1. SrNi2AlSi [P4/nmm], (100) surface: ML-r²SCAN work function 3.59 eV
2. ZrO2(001) (tetragonal zirconia structure)–Os(0001) interface: ML-r2SCAN+rVV10 with HSE06 band edges electron barrier 1.78 eV
3. PaFeBi [F-43m]: ML-r2SCAN+rVV10 mean lattice thermal conductivity with one isotope of each element at 300 K by the Boltzmann equation in r2SCAN 10.6 W/(m K)
4. Ti4Ge2O3 [P6_3/mmc], neutral vacancy on the Ge sublattice (V_{Ge}), at the Ge-rich extreme: ML-r²SCAN defect formation energy 1.05 eV